Estimates, from a fitted model

Columns: ML-estimated rigidity modulus [GPa]; ML-estimated Debye temperature Θ_D [K]; ML-estimated linear coefficient of thermal expansion [10⁻⁶/K]; ML-estimated formation enthalpy [eV/atom]
Al2Dy2BaO7 | 96 515 9.0 -3.66
BaLiI3 | 10.4 148 41.6 -1.83
NaI0.2Br0.8 (#225) | 10.5 200 42.7 -1.77
As6FePd (#204) | 55 319 10.7 -0.21
Ge4Lu5 | 48.1 258 11.6 -0.91
AlSc2Pd2 | 40.9 290 13.1 -0.90
Ni3Co3As2P | 64 355 13.8 -0.37
Zn3Mg4F14 | 45.5 499 10.3 -3.36
VBaH5O6 | 15.7 315 17.4 -1.77
Na2AgP (C2221) | 16.1 257 33.5 -0.37
FeSr2SO6 | 39.0 402 11.2 -2.46
Eu2FeP3O12 | 48.4 436 8.2 -2.83
CrCF10 | 6.0 208 29.9 -1.97
TiNb4BN4 | 179 633 7.9 -1.27
Fe2Rb8O7 | 11.9 206 24.7 -1.58
Y2CaGd2O7 | 71 443 10.3 -3.77
PrHO (#216) | 51 377 11.9 -2.41
MoTaV | 68 326 6.7 -0.11
Mg2Si0.49Sn0.5Bi0.009Ag0.001 | 39.6 427 14.3 -0.24
RhSi2 | 49.0 391 8.7 -0.50
Mn3Y2Ge3O12 | 60 485 7.3 -2.56
Fe7Al4 | 73 488 12.4 -0.23
Zr0.96Hf0.04Se2 | 23.5 218 14.0 -1.51
InHf3N | 77 277 8.5 -0.96
CrRhNi | 96 435 11.4 -0.07
In2Ba3Si3 (#2) | 24.0 224 14.4 -0.46
ZnH4Br2O8 (#14) | 16.8 306 30.5 -0.58
As2Ru2Se9 | 21.3 209 14.8 -0.32
CoAsF6 | 21.9 316 22.8 -2.19
ordered Mg0.5Cd0.5GeAs2 | 28.5 272 5.9 -0.23
Zr3Si0.76Ge0.24C2 | 119 578 8.1 -0.99
Mn2Fe0.8Co1.2P2 | 94 493 13.4 -0.60